Surrogate-model predictions.

compound; symmetry; system; theory; result
Cu5Sb4Se5 (010) surface; No. 44; -; ML-r2SCAN meta-GGA; adsorption energy of F by r2SCAN -0.09 eV
AgYS2 (10-10) surface; No. 186; -; an ML model of the study of adsorption in HSE06 (starting from r2SCAN's structures); adsorption energy of O by HSE06 1.48 eV
TmLaBi2; Cm; (201) surface; an ML model of the study of adsorption in HSE06+D4 (starting from r2SCAN+rVV10's structures); adsorption energy of H by HSE06+D4 0.21 eV
Co2CrGa; Fm-3m; (110) surface; ML-RPBE; adsorption energy of C by RPBE 1.22 eV